YTa2Ti (R3m, #160) by ML-DFT-r2SCAN → resistivity times mean free path 12.4 ×10⁻¹⁶ Ω m²
Sc4Pt2In (Pbam, #55) by ML-DFT-r2SCAN → resistivity times mean free path 23.6 ×10⁻¹⁶ Ω m²
Pd3NbSb2 (P4/m, #83) by ML-DFT-r2SCAN → resistivity times mean free path 21.7 ×10⁻¹⁶ Ω m²
Cr2Te3 (chromium(III) telluride) (P-31c, #163) by ML-DFT-r2SCAN → resistivity times mean free path 75 ×10⁻¹⁶ Ω m²
Y3Rh4Zn (P4/mmm, #123) by ML-DFT-r2SCAN → resistivity times mean free path 17.3 ×10⁻¹⁶ Ω m²
NiIrPt6 (I4/mmm, #139) by ML-DFT-r2SCAN → resistivity times mean free path 7.7 ×10⁻¹⁶ Ω m²
Ta2WPd3 (Cmmm, #65) by ML-DFT-r2SCAN → resistivity times mean free path 9.8 ×10⁻¹⁶ Ω m²
TiNbC (P4/nmm, #129) by ML-DFT-r2SCAN → resistivity times mean free path 11.8 ×10⁻¹⁶ Ω m²